# Approximate values from a learned model for possibly hypothetical materials (not simulated directly)

nickel-palladium-phosphorus-nitrogen glass (73 at.% Ni, 13 at.% Pd, 7 at.% P and 7 at.% N) | ML-DFT (r2SCAN) (remark: a learned potential made the glass) | formation energy per atom 0.0 eV per atom
Pb₈Te in R3̄m, no. 166, Pb diffusing interstitially, path: the easiest | ML-r2SCAN on a learned potential's paths | E_mig 0.2 eV